Estimates for ideal, clean interfaces

I4/mcm Co2B(101) on Cmcm Nb2B3(010) was studied in ML-estimated r2SCAN+rVV10, where its interfacial work of separation equals 4.92 J m-2.